A fitted model's guesses for possibly hypothetical materials (not calculations).

We ran ML-r2SCAN+rVV10 on amorphous O34Si34Ca19Al13 oxynitride with 25% N (remark: a learned potential made the glass) and found that its formation energy is -2.81 eV/atom. We ran ML-r2SCAN+rVV10 on amorphous Ga2O3–SiO2–HfO2 (26.6 mol% Ga2O3, 43 mol% SiO2, 30.4 mol% HfO2) (remark: a learned potential made the glass) and found that its formation energy is -2.75 eV/atom. When amorphous Se55As29Ag16 is calculated with ML-r2SCAN+rVV10 (remark: a learned potential made the glass), the formation energy is -0.03 eV/atom. When amorphous As27Te46Se27 is calculated with ML-r2SCAN+rVV10 (remark: a learned potential made the glass), the formation energy is 0.07 eV/atom. We ran ML-r2SCAN+rVV10 on amorphous Y2O3–SiO2–B2O3 (29.5 mol% Y2O3, 56.1 mol% SiO2, 14.4 mol% B2O3) (remark: a learned potential made the glass) and found that its formation energy is -3.28 eV/atom. When amorphous Ti0.57B0.43O1.3N0.32 is calculated with ML-r2SCAN+rVV10 (remark: a learned potential made the glass), the formation energy is -2.58 eV/atom. We ran ML-r2SCAN+rVV10 on amorphous Te47Ge33Al20 (remark: a learned potential made the glass) and found that its formation energy is -0.13 eV/atom. We ran ML-r2SCAN+rVV10 on amorphous Te65Al35 (remark: a learned potential made the glass) and found that its formation energy is -0.33 eV/atom. When amorphous Pb31Ca28Ta25Ti16 is calculated with ML-r2SCAN (remark: a learned potential made the glass), the formation energy is 0.07 eV/atom. We ran ML-r2SCAN+rVV10 on amorphous B11C49H28Si12 (ρ = 2.327 g/cm³) (remark: a learned potential made the glass) and found that its formation energy is 0.25 eV/atom. When amorphous Al0.45B0.29Ba0.13Si0.13O0.85N0.44 is calculated with ML-r2SCAN+rVV10 (remark: a learned potential made the glass), the formation energy is -2.37 eV/atom. When amorphous As49Ge36S15 is calculated with ML-r2SCAN+rVV10 (remark: a learned potential made the glass), the formation energy is 0.03 eV/atom. We ran ML-r2SCAN+rVV10 on amorphous Ta2O5–Nb2O5–WO3 (56.6 mol% Ta2O5, 20.4 mol% Nb2O5, 23 mol% WO3) (remark: a learned potential made the glass) and found that its formation energy is -2.87 eV/atom. When amorphous Mo54Te18Zr17Ti11 oxide is calculated with ML-r2SCAN+rVV10 (remark: a learned potential made the glass), the formation energy is -2.41 eV/atom. We ran ML-r2SCAN on amorphous Y37Hf35Co28 (remark: a learned potential made the glass) and found that its formation energy is 0.02 eV/atom. When amorphous Te70In18As12 is calculated with ML-r2SCAN+rVV10 (remark: a learned potential made the glass), the formation energy is -0.08 eV/atom.